SrHgSnS4 in Pnma, (101) facet by ML-r²SCAN+rVV10 => surface energy 0.49 J/m2
Ba7Mg23Al3Si16 in P3m1 by ML-r2SCAN meta-GGA => Drude plasma energy ħΩ_p 1.64 eV
Ca3RuN3 in Cmcm, neutral N vacancy, N-rich by ML-r2SCAN meta-GGA => E_f 2.03 eV
NbO on InGaP2(110) by ML-r²SCAN with HSE06 band edges (remark: this method failed a lab check) => electron Schottky barrier 0.87 eV
Fr5AmO6 in P4/nmm, substitutional S on the O site (SO) by ML-r²SCAN with HSE06 band edges (remark: further charges may be stable) => (+1/0) charge transition level above the VBM 0.80 eV
Na2Zn2Al7P9 in P3m1, (11-21) surface by ML-r²SCAN+rVV10 => surface energy 1.01 J/m2
YPt2Cu in Pnma, (001) surface by ML-r2SCAN meta-GGA => work function Φ 4.25 eV
Ba3CoRu2O9 in P-3m1 by ML-r²SCAN+U (remark: without LO-TO splitting) => highest-frequency Γ mode without LO–TO splitting 715 cm-1
P213 RuSi(100) on P-43m Cu3NbS4(100) by ML-r²SCAN+rVV10 with HSE06 band edges => VBO (RuSi relative to Cu3NbS4) 1.30 eV
SiO2 (101) [P41212] covered by tetragonal Zr2Ni (110) by ML-r²SCAN+rVV10 (remark: this method failed a lab check) => work of separation per unit area 3.20 J/m2
MgIr2 on Si(111) by ML-r²SCAN with HSE06 band edges (remark: this method failed a lab check) => electron Schottky barrier 0.64 eV
amorphous SiO2–crystalline HfTaC2 interface by ML-r2SCAN meta-GGA (remark: a learned potential made the glass; this method failed a lab check) => Φm,eff 3.79 eV
a-Al0.58W0.33Si0.09O2.04 by ML-r2SCAN meta-GGA (remark: a learned potential made the glass) => total dielectric constant (electronic + ionic) 7.8
a-B0.82La0.17Hf0.01O1.505 by ML-r2SCAN meta-GGA (remark: a learned potential made the glass) => total dielectric constant (electronic + ionic) 7.44
F impurity in Au at T = 600 K by ML-r2SCAN meta-GGA => free energy change per solute atom on segregation from the bulk to grain boundaries -0.45 eV
Cu15VIn16S32 in P-4 by ML-DD-r²SCANH with spin-orbit coupling => predicted band-gap energy 1.15 eV
Ho6Hf2Zr2TlS12O4 in R3m by ML-r2SCAN meta-GGA (remark: 4f levels left out) => predicted band-gap energy 0.00 eV
SnSe (010) [Cmcm] covered by orthorhombic LaYO3 (100) by ML-r²SCAN+rVV10 (remark: this method failed a lab check) => work of separation per unit area 0.70 J/m2
TeWO4 in P21/c by ML-HSE06 hybrid DFT => high-frequency dielectric constant 5.38
Ag2CdGeSe4 in I-4 by ML-HSE06 hybrid DFT => predicted band-gap energy 1.12 eV
Ge/In0.5Al0.125Ga0.375As on In0.25Ga0.75As(001) by ML-HSE06 + spin-orbit coupling (remark: this method failed a lab check) => CBO (In0.5Al0.125Ga0.375As relative to Ge) -0.11 eV
In0.4375Ga0.5625P/Al0.75Ga0.25As0.5P0.5 on Al0.375Ga0.625P(001) by ML-HSE06 + spin-orbit coupling (remark: this method failed a lab check) => VBO (In0.4375Ga0.5625P relative to Al0.75Ga0.25As0.5P0.5) 0.23 eV
crystalline W3CrN4 on amorphous ZrO2 with 4.5 O/nm² between them by ML-r2SCAN meta-GGA (remark: a learned potential made the glass; this method failed a lab check) => Φm,eff 4.67 eV
NdHTe in P4/nmm, (111) facet by ML-r2SCAN meta-GGA (remark: 4f levels left out) => ionisation energy 4.63 eV